Approximate values from a learned model (not simulated directly)

Crystal & Space group & System & Method & Remark & Result \\
\hline
YAl$_2$GeSbPd$_8$ & P4/nmm & - & ML-r²SCAN & - & reflectance (450 nm) 52.0 % \\
NiPdPtIn & F$\bar{4}$3m & - & ML-r²SCAN & - & interband ε2 (5 eV) 6.19 \\
C28H32ClCuO8S4 & I-4 & - & ML-r2SCAN+rVV10 shifted to the HSE06 gap & - & refractive index at long wavelengths 1.74 \\
AgZn$_2$InTe$_4$ & I$\bar{4}$2m & Mg on the In site & ML-r2SCAN+rVV10 with HSE06 band edges & further charges may be stable & transition level below conduction band (0/-1) 1.49 eV \\
PdPt$_5$Ga & P4/mmm & - & ML-r²SCAN & - & elastic constant (C12) 203 GPa \\
Yb$_3$Ge$_5$ on CdS (0001) & - & - & ML-r2SCAN with HSE06 band edges & this method failed a lab check & hole barrier 2.51 eV \\
a-Hf-P-Ta-O (cation ratio Hf:P:Ta = 52:37:11) & - & - & ML-r2SCAN+rVV10 & a learned potential made the glass & mean coordination of the cations 5.29 \\
CaMg$_2$N$_2$ (0001) [P$\bar{3}$m1]/PbTi$_3$O$_7$ (001) [P2$_1$/m] & - & - & ML-r2SCAN+rVV10 with HSE06 band edges & - & conduction offset (film less substrate) 1.59 eV \\